Output of a DFT surrogate for possibly hypothetical materials (not calculations).

rhombohedral Cu1 O2 Pr1 (space group R3̄m) by ML-optB86b-vdW => formation enthalpy -2.34 eV/atom